Estimates for ideal, clean interfaces

1. Ta (110) coating on ζ-Fe2N-structured Mo2C (101): estimated r²SCAN+rVV10 (remark: this method has passed no lab check, and failed one on pairs that react) work of separation 4.95 J/m²
2. Ta5Ge3 (110) on a CsAu (110) substrate: estimated r²SCAN+rVV10 (remark: this method failed a lab check: work of separation) work of separation 1.43 J/m²
3. P21/c TaON(100) on I-42m NiSi3P4(100): estimated r²SCAN+rVV10 work of separation 1.2 J/m²
4. Pnma Ni3B(001) on Pmn21 Cu2HgSiS4(110): estimated r²SCAN+rVV10 (remark: this method failed a lab check: work of separation) work of separation 2.12 J/m²
5. LaRu2 (110) on a LaGaO3 (001) substrate: estimated r²SCAN+rVV10 (remark: this method failed a lab check: work of separation) work of separation 2.22 J/m²
6. Nb (100) on a ScSb (100) substrate: estimated r²SCAN+rVV10 work of separation 2.31 J/m²
7. Ir (110) on a VN (100) substrate: estimated r²SCAN+rVV10 work of separation 2.97 J/m²
8. YH2 (111) on a Pt3Te4 (0001) substrate: estimated r²SCAN+rVV10 work of separation 1.05 J/m²
9. P63mc InN(0001)A on F-43m GaN(111)A: estimated r²SCAN+rVV10 work of separation 2.4 J/m²
10. ErMg (111) on a SrCN2 (11-20) substrate: estimated r²SCAN+rVV10 (remark: this method failed a lab check: work of separation) work of separation 1.28 J/m²
11. AuSn (0001) on a CaZnF4 (112) substrate: estimated r²SCAN+rVV10 (remark: this method failed a lab check: work of separation) work of separation 0.48 J/m²
12. YH2 (111) on a Ru4Si3 (001) substrate: estimated r²SCAN+rVV10 work of separation 2.47 J/m²
13. P6/mmm MgB2(0001) on P6/mmm ThIr5(0001): estimated r²SCAN+rVV10 work of separation 5.86 J/m²
14. I4/mcm Hf2Si(101) on P6/mmm CoSn(10-10): estimated r²SCAN+rVV10 work of separation 3.38 J/m²
15. I-42m V3S(110) on P42/mnm MnF2(110): estimated r²SCAN+rVV10 (remark: this method failed a lab check: work of separation) work of separation 1.47 J/m²
16. CaAg (111) on a SiO2 (100) [I-42d] substrate: estimated r²SCAN+rVV10 (remark: this method failed a lab check: work of separation) work of separation 2.7 J/m²
17. P4/mmm FeNi(001) on Pnma SrCO3(101): estimated r²SCAN+rVV10 (remark: this method failed a lab check: work of separation) work of separation 0.54 J/m²
18. P6/mmm TaB2(0001) on Pnma IrGe(001): estimated r²SCAN+rVV10 work of separation 4.34 J/m²
19. Ni3B (001) on a PtAl (110) substrate: estimated r²SCAN+rVV10 work of separation 3.73 J/m²
20. Lu (0001) on a Ti (10-10) substrate: estimated r²SCAN+rVV10 work of separation 3.45 J/m²
21. Cu2SnTe3 (010) on a hexagonal Si3N4 (11-20) substrate: estimated r²SCAN+rVV10 (remark: this method failed a lab check: work of separation) work of separation 1.08 J/m²
22. Pm-3m LaPb3(100) on P6/mmm SrAg5(0001): estimated r²SCAN+rVV10 work of separation 1.49 J/m²
23. CoSn2 (110) on an Ag (110) substrate: estimated r²SCAN+rVV10 work of separation 1.83 J/m²
24. Ta4AlC3 (0001) on a Te2SO7 (110) substrate: estimated r²SCAN+rVV10 (remark: this method failed a lab check: work of separation) work of separation 2.69 J/m²
25. MoSe2 (0001) on a CdF2 (111) substrate: estimated r²SCAN+rVV10 work of separation 0.33 J/m²
26. Pd (110) on a La4O4Se3 (100) substrate: estimated r²SCAN+rVV10 (remark: this method failed a lab check: work of separation) work of separation 1.38 J/m²
27. Co2FeGa (111) on a Sr2Ge (100) substrate: estimated r²SCAN+rVV10 (remark: this method failed a lab check: work of separation) work of separation 2.06 J/m²
28. NbIr (101) on a Dy (10-11) substrate: estimated r²SCAN+rVV10 work of separation 3.34 J/m²
29. Cr3C2 (001) on a tetragonal YSi2 (001) substrate: estimated r²SCAN+rVV10 work of separation 4.05 J/m²
30. Te2O5 (100) on an InSe (0001) [P-6m2] substrate: estimated r²SCAN+rVV10 work of separation 0.31 J/m²
31. CuPd (110) coating on rutile-structured MgF2 (100): estimated r²SCAN+rVV10 (remark: this method failed a lab check: a work of adhesion's change between two substrates) work of separation 0.42 J/m²
32. Cd (0001) on a PdCoO2 (0001) substrate: estimated r²SCAN+rVV10 work of separation 3.24 J/m²